Surrogate-model predictions

O-vacancy-assisted migration of O-site Ga in monoclinic zirconium oxide (q = +1) was studied in ML-r2SCAN, where its migration barrier equals 2.79 eV.
Within ML-r2SCAN, Mo migration by the vacancy mechanism in SiC (space group P63mc) (4H, on C's site, paired with a vacancy of C, charge -2) is found to have a migration barrier of 4.12 eV.